Surrogate-model predictions

ordered Hf0.5Zr0.5O2 (Pc), N_O–V_Hf center, an ordered alloy by surrogate HSE → binding energy (positive if they attract) (N_O(+1) + v_Hf(-1) → N_O–v_Hf(0)) 4.47 eV
monoclinic ZrO2, P_Zr–W_Zr center by surrogate HSE → binding energy (positive if they attract) (P_Zr(-1) + W_Zr(0) → P_Zr–W_Zr(-1)) 0.26 eV
monoclinic Ga2O3, Cu_Ga–V_O center by ML-estimated HSE → binding energy (positive if they attract) (Cu_Ga(-2) + v_O(+2) → Cu_Ga–v_O(0)) 2.77 eV
2H-WSe2 (P63/mmc), P_Se–Na_i center by ML-estimated HSE → binding energy (positive if they attract) (between neutral defects) 1.83 eV